ML estimates (not calculations):

With ML-r²SCAN and HSE06, we obtain for monoclinic MgVF6 (space group C2/m) an electronic polarizability volume of 7.3 Å³ per formula unit. With ML-DFT-r2SCAN, we obtain for triclinic SrCaZnF6 (space group P-1) an electronic polarizability volume of 8.8 Å³ per formula unit. With ML-DFT-r2SCAN, we obtain for CaKSeF (space group P4/nmm) an electronic polarizability volume of 9.1 Å³ per formula unit. With ML-DFT-HSE06, we obtain for monoclinic Ca2Ag2ZrS5 (space group C2/m) an electronic polarizability volume of 33.4 Å³ per formula unit. With ML-DFT-HSE06, we obtain for monoclinic Rb3Y2ScSe3S3 (space group Cm) an electronic polarizability volume of 41.2 Å³ per formula unit. Calculations on monoclinic Ac6V2Se3O8 (space group C2/c) with ML-PBEsol+U yield an electronic polarizability volume of 55.9 Å³ per formula unit. Calculations on monoclinic Al6Fe3AgAu31S28 (space group Pc) with ML-DFT-HSE06 yield an electronic polarizability volume of 76 Å³ per formula unit. Calculations on monoclinic K2NaYCl6 (space group P2_1) with ML-r²SCAN and r²SCAN+rVV10 yield an electronic polarizability volume of 21.6 Å³ per formula unit. Calculations on TbBr2F (space group P63/mmc) with ML-DFT-r2SCAN yield an electronic polarizability volume of 9.8 Å³ per formula unit. With ML-DFT-r2SCAN, we obtain for monoclinic CaMgTaO4F (space group C2/c) an electronic polarizability volume of 10.4 Å³ per formula unit. Calculations on O2Te3Se (space group Cm) with ML-DFT-HSE06 yield an electronic polarizability volume of 25.9 Å³ per formula unit. Calculations on triclinic HfSiH6C4Cl4O4 (space group P1) with ML-DFT-HSE06 yield an electronic polarizability volume of 22.2 Å³ per formula unit.